Surrogate-model predictions

F-43m AlP(110) on Pnma LaGaO3(100) | surrogate r2SCAN+rVV10 | work of separation 2.1 J/m²
Co2MnSi(110)/TiGa3(001) | surrogate r2SCAN+rVV10 | work of separation 3.7 J/m²
dimolybdenum nitride (101)/rhodium(111) | surrogate r2SCAN+rVV10 | work of separation 5 J/m²
SrNbO3(100)/Ti2AlN(0001) | surrogate r2SCAN+rVV10 | work of separation 3.1 J/m²